Approximate values from a learned model for possibly hypothetical materials (not simulated directly).

Calculations on manganese zinc oxide (MnZn2O3) [Pmn2_1] with ML-HSE06 yield a formation enthalpy of -1.70 eV atom⁻¹.